# Predictions of a model fitted to DFT for possibly hypothetical materials (not first-principles results)

We ran ML-r2SCAN+rVV10 with HSE06 band edges on I-43m Li3NbO4(100) on P21/c SrNb2O6(011) and found that its valence offset (film less substrate) is -0.38 eV.